Estimates for ideal, clean interfaces

Q: What does ML-predicted r²SCAN+rVV10 give for In(101) [I4/mmm] deposited on InSe(0001) [R3m] (remark: this method failed a lab check: work of separation)?
A: The W_sep is 0.31 J/m².

Q: What does ML-predicted r²SCAN+rVV10 give for Ba2CaWO6(101) [I4/m] deposited on AlN(0001)A [P6_3mc]?
A: The W_sep is 2.41 J/m².

Q: What does ML-predicted r²SCAN+rVV10 give for BaWO4(101) covered by Ir(111) (remark: this method failed a lab check: a work of adhesion's change between two substrates)?
A: The W_sep is 0.63 J/m².

Q: What does ML-predicted r²SCAN+rVV10 give for PdTe(10-10) [P6_3/mmc] deposited on ZrSi2(021) [Cmcm]?
A: The W_sep is 1.5 J/m².

Q: What does ML-predicted r²SCAN+rVV10 give for Fd-3m LaPt2(111) on P212121 BaGeO3(001) (remark: this method failed a lab check: work of separation)?
A: The W_sep is 1.21 J/m².

Task: estimate the ML-predicted r²SCAN+rVV10 result for P42/nmc Nb4O5(201) on I41md NbP(101).
Answer: W_sep 2.58 J/m²

Task: estimate the ML-predicted r²SCAN+rVV10 result for Al(111) on NiSi2(110) (fluorite structure) (remark: this method has passed no lab check, and failed one on pairs that react).
Answer: W_sep 2.02 J/m²

Q: What does ML-predicted r²SCAN+rVV10 give for R-3m Bi2GeTe4(0001) on Fm-3m Cs2TeCl6(111)?
A: The W_sep is 0.21 J/m².

Q: What does ML-predicted r²SCAN+rVV10 give for Fd-3m NdMg2(100) on Pnma PtSi(100)?
A: The W_sep is 3.14 J/m².

Task: estimate the ML-predicted r²SCAN+rVV10 result for Ti(0001) [P6_3/mmc] deposited on ZrO2(111) [Fm-3m] (remark: this method failed a lab check: work of separation).
Answer: W_sep 2.76 J/m²

Task: estimate the ML-predicted r²SCAN+rVV10 result for Cu3Al(001) [Pmmn] deposited on Cu2CdSiSe4(010) [Pmn2_1] (remark: this method failed a lab check: work of separation).
Answer: W_sep 0.98 J/m²

Task: estimate the ML-predicted r²SCAN+rVV10 result for Cd(0001) on Na2O(110) (antifluorite structure) (remark: this method failed a lab check: a work of adhesion's change between two substrates).
Answer: W_sep 0.78 J/m²